These calculated values have been blurred a little, so none is exact

zircon, ZrSiO4, La_Zr-V_O pair by approximate HSE06 => +1/-1 level relative to the VBM 3.91 eV
α-Al2O3, C_Al substitution next to a missing Al atom by approximate HSE06 (remark: C_Al–v_Al(-3) may not be converged; C_Al–v_Al(-4) may not be converged) => energy of the -3/-4 transition above the valence band top 6.76 eV
rutile GeO2 in P42/mnm, Ga-on-Ge substitution and Ga on the Ge sublattice on neighbouring sites by approximate HSE06 => thermodynamic 0/-1 level above the valence band 0.49 eV
anatase TiO2, nearest-neighbour pair of Mg substituting for Ti and a single Mg atom replacing Ti by approximate HSE06 (remark: the host may rearrange around Mg_Ti–Mg_Ti(-1)) => ε(-1/-4) − E_V 1.94 eV
MgO in Fm-3m, vacant Mg site and a single Li atom replacing Mg side by side by approximate HSE06 => transition level for -1/-2 relative to the VBM 1.55 eV
4H-SiC in P63mc, vacancy on the C site next to interstitial H by approximate HSE06 => position of the +1/0 level above the VBM 1.85 eV
β-Ga2O3, nearest-neighbor pair of nitrogen on the oxygen site and substitutional magnesium on the gallium sublattice by approximate HSE06 => transition level above valence band (-1/-2) 3.48 eV
α-quartz SiO2, O vacancy with P on the Si sublattice as its nearest neighbour by approximate HSE06 (remark: P_Si–v_O(-3) is lower with its parts further apart; P_Si–v_O(-3) may not be converged; at or just beyond a band edge in HSE06) => transition level above valence band (-1/-3) 7.56 eV
monoclinic ZrO2, nearest-neighbor pair of nitrogen substituting for oxygen and chlorine at an oxygen site by approximate HSE06 (remark: at or just beyond a band edge in HSE06) => ε(-1/-2) − E_V 4.9 eV
diamond-cubic Ge in Fd-3m, nearest-neighbour configuration of Sn on the Ge sublattice and a vacancy on the Ge sublattice by approximate HSE06 => (-1/-2) level measured from the valence band maximum 0.34 eV
wurtzite AlN, Zr-on-Al substitution and H at an interstitial site side by side by approximate HSE06 => 0/-1 thermodynamic level (from VBM) 5.32 eV
c-In2O3, complex of the In vacancy and Hf substituting for In at nearest-neighbour separation by approximate HSE06 (remark: the host may rearrange around Hf_In–v_In(+1)) => thermodynamic charge transition level (+1/-2) from the valence band 1.38 eV
bixbyite Y2O3, missing Y atom beside Hf replacing an Y atom by approximate HSE06 (remark: the host may rearrange around Hf_Y–v_Y(+1)) => +1/-2 charge-state transition energy above the VBM 2 eV
InGaZnO4 in P2/m, V_Zn defect immediately neighbouring the V_O defect, an ordered alloy by approximate HSE06 (remark: at or just beyond a band edge in HSE06) => transition level above valence band (0/-2) 2.92 eV
zinc-blende GaAs, S_As-Sn_Ga complex by approximate HSE06 => ε(+2/0) above the valence band maximum 0.18 eV
hexagonal BN, C substituting for N as a nearest neighbour of a single N vacancy by approximate HSE06 (remark: C_N–v_N(0) has rearranged away from the named sites; C_N–v_N(-1) has rearranged away from the named sites) => energy of the 0/-1 transition above the valence band top 5.09 eV
silicon, B_Si-Se_Si complex by approximate HSE06 => +1/0 charge-state transition energy above the VBM 1.08 eV
zircon-type HfSiO4, V_Hf-V_O pair by approximate HSE06 (remark: the host may rearrange around v_Hf–v_O(+3); v_Hf–v_O(+3) may not be converged; the host may rearrange around v_Hf–v_O(+2)) => (+3/+2) level measured from the valence band maximum 0.53 eV
fluorite CaF2, La on the Ca site paired with a V_F vacancy by approximate HSE06 => transition level above valence band (0/-1) 8.63 eV
HfO2 in Pca21, Si-on-Hf substitution with Al on the Hf sublattice as its nearest neighbour by approximate HSE06 => -1/-3 ionization level above the VBM 4.71 eV
HfZrO4 in Pc, one H atom in an interstitial position in the first coordination shell of C at a site normally held by O, an ordered alloy by approximate HSE06 => position of the -1/-3 level above the VBM 4.64 eV
bixbyite Sc2O3, vacancy left by a missing O atom and F occupying one O site on neighbouring sites by approximate HSE06 => transition level above valence band (+3/+2) 2.73 eV
C in Fd-3m, N_C-O_C pair by approximate HSE06 => ε(+1/0) above the valence band maximum 3.3 eV
wurtzite GaN, complex of aluminum in place of one gallium atom and an extra, interstitial gallium atom by approximate HSE06 (remark: Al_Ga–Ga_i(+3) has rearranged away from the named sites; the host may rearrange around Al_Ga–Ga_i(+1)) => E(+3/+1) − E_VBM 2.48 eV